Neural-network predictions for possibly hypothetical materials.

We ran ML-r2SCAN+rVV10, quasi-harmonic to first order on trigonal Ta$_2$AlFe$_4$Si$_6$Ge (space group P3$_1$) and found that its mean linear thermal expansion at 300 K by r2SCAN is 8.3 10⁻⁶/K.
When triclinic Mg$_8$WO$_4$(SeO$_4$)$_7$ (space group P$\bar{1}$) is calculated with ML-r2SCAN, quasi-harmonic to first order, the mean linear thermal expansion at 300 K by r2SCAN is 12.7 10⁻⁶/K.
We ran ML-r2SCAN, quasi-harmonic to first order on Sc4Ti4N7 (space group R3m) and found that its mean linear thermal expansion at 300 K by r2SCAN is 7.2 10⁻⁶/K.
We ran ML-r2SCAN+rVV10, quasi-harmonic to first order on orthorhombic KFe$_2$Se$_3$ (space group Cmcm) and found that its mean linear thermal expansion at 300 K by r2SCAN is 23.1 10⁻⁶/K.
We ran ML-r2SCAN, quasi-harmonic to first order on trigonal Li$_2$B (space group P$\bar{3}$m1) and found that its mean linear thermal expansion at 300 K by r2SCAN is 28.7 10⁻⁶/K.
When orthorhombic RaCeO$_3$ (space group Pnma) is calculated with ML-r2SCAN, quasi-harmonic to first order, the mean linear thermal expansion at 300 K by r2SCAN is 9.2 10⁻⁶/K.
When tetragonal SrFeSi$_2$O$_6$ (space group I4/m) is calculated with ML-r2SCAN, quasi-harmonic to first order, the mean linear thermal expansion at 300 K by r2SCAN is 9.7 10⁻⁶/K.
We ran ML-DFT-r2SCAN on GaRh2P2 (space group I4/mmm) and found that its mean linear thermal expansion at 300 K is 12.6 ppm/K.
We ran ML-r2SCAN, quasi-harmonic to first order on U3OsB4 (space group Pmmm) and found that its mean linear thermal expansion at 300 K by r2SCAN is 6.5 10⁻⁶/K.
When L12 NbRh$_3$ is calculated with ML-DFT-r2SCAN, the mean linear thermal expansion at 300 K is 7.7 ppm/K.
When Y5TiGa3Si6 (space group P63/mcm) is calculated with ML-r2SCAN, quasi-harmonic to first order, the mean linear thermal expansion at 300 K by r2SCAN is 11.0 10⁻⁶/K.
When orthorhombic YGe$_3$ (space group Cmcm) is calculated with ML-DFT-r2SCAN, the mean linear thermal expansion at 300 K is 15.0 ppm/K.
When tetragonal CdIn$_2$SiN$_4$ (space group I$\bar{4}$2m) is calculated with ML-r2SCAN+rVV10, quasi-harmonic to first order, the mean linear thermal expansion at 300 K by r2SCAN is 3.7 10⁻⁶/K.
When Ra2Hf2CO8 (space group P-42m) is calculated with ML-DFT-r2SCAN, the mean linear thermal expansion at 300 K is 7.5 ppm/K.
When orthorhombic YNb$_2$Ga (space group Imma) is calculated with ML-r2SCAN, quasi-harmonic to first order, the mean linear thermal expansion at 300 K by r2SCAN is 8.6 10⁻⁶/K.
When tetragonal CaMg$_6$ZnO$_8$ (space group P4/mmm) is calculated with ML-r2SCAN, quasi-harmonic to first order, the mean linear thermal expansion at 300 K by r2SCAN is 12.5 10⁻⁶/K.
When triclinic Be$_2$ZnCd$_2$Te$_4$S (space group P$\bar{1}$) is calculated with ML-r2SCAN+rVV10, quasi-harmonic to first order, the mean linear thermal expansion at 300 K by r2SCAN is 7.7 10⁻⁶/K.
We ran ML-DFT-r2SCAN on tetragonal CdSiP$_2$ (space group I$\bar{4}$2d) and found that its mean linear thermal expansion at 300 K is 5.0 ppm/K.
When orthorhombic Ce$_2$CrN$_3$ (space group Immm) is calculated with ML-r2SCAN, quasi-harmonic to first order, the mean linear thermal expansion at 300 K by r2SCAN is 7.9 10⁻⁶/K.
We ran ML-DFT-r2SCAN on tetragonal C$_{20}$H$_{20}$AgF$_6$N$_4$P (space group I$\bar{4}$) and found that its mean linear thermal expansion at 300 K is 22.6 ppm/K.
We ran ML-DFT-r2SCAN on tetragonal Ti$_3$RuIr$_2$ (space group P$\bar{4}$2m) and found that its mean linear thermal expansion at 300 K is 7.5 ppm/K.
We ran ML-r2SCAN, quasi-harmonic to first order on tetragonal Cs$_5$InSb$_2$ (space group I4/mcm) and found that its mean linear thermal expansion at 300 K by r2SCAN is 31.7 10⁻⁶/K.
When Y2Ag6Zn3Ga2 (space group Pmma) is calculated with ML-r2SCAN, quasi-harmonic to first order, the mean linear thermal expansion at 300 K by r2SCAN is 18.2 10⁻⁶/K.
We ran ML-r2SCAN, quasi-harmonic to first order on monoclinic GeHfO$_4$ (space group P2/m) and found that its mean linear thermal expansion at 300 K by r2SCAN is 5.1 10⁻⁶/K.
When cubic Lu$_3$Mg$_3$Sb$_4$ (space group I$\bar{4}$3d) is calculated with ML-r2SCAN, quasi-harmonic to first order, the mean linear thermal expansion at 300 K by r2SCAN is 16.8 10⁻⁶/K.
We ran ML-r2SCAN, quasi-harmonic to first order on orthorhombic MnAl$_3$Fe$_8$Si$_2$Ni$_2$ (space group Pnma) and found that its mean linear thermal expansion at 300 K by r2SCAN is 11.2 10⁻⁶/K.
When rhombohedral Li$_2$FePd$_3$O$_8$ (space group R$\bar{3}$m) is calculated with ML-r2SCAN, quasi-harmonic to first order, the mean linear thermal expansion at 300 K by r2SCAN is 8.6 10⁻⁶/K.
We ran ML-r2SCAN, quasi-harmonic to first order on CaFe2O4-type BaGd$_2$O$_4$ and found that its mean linear thermal expansion at 300 K by r2SCAN is 10.3 10⁻⁶/K.
We ran ML-DFT-r2SCAN on triclinic Gd$_2$Si$_2$O$_7$ (space group P$\bar{1}$) and found that its mean linear thermal expansion at 300 K is 7.8 ppm/K.
When rhombohedral Nd$_6$WO$_{12}$ (space group R$\bar{3}$) is calculated with ML-DFT-r2SCAN, the mean linear thermal expansion at 300 K is 8.3 ppm/K.
When orthorhombic MgSiAs$_2$ (space group Pmc2$_1$) is calculated with ML-DFT-r2SCAN, the mean linear thermal expansion at 300 K is 5.3 ppm/K.
When Lu2Ge2O7 (space group P21/c) is calculated with ML-r2SCAN, quasi-harmonic to first order, the mean linear thermal expansion at 300 K by r2SCAN is 2.5 10⁻⁶/K.